Values estimated by a neural network for known or invented materials (not first-principles results)

Crystal & Method & Remark & Predicted gap with tail states [eV] \\
\hline
amorphous Te71Al15La14 oxynitride with 24% N & ML-HSE06 & a learned potential made the glass & 3.03 \\
melt-quenched amorphous SiO2–Al2O3–TiO2 (64.6 mol% SiO2, 22 mol% Al2O3, 13.4 mol% TiO2) & ML-HSE06 & a learned potential made the glass & 4.50 \\